# Values estimated by a neural network for materials that may not exist

* SrYCuSeTe2 (Cmcm): ML-r2SCAN meta-GGA ε(0) 16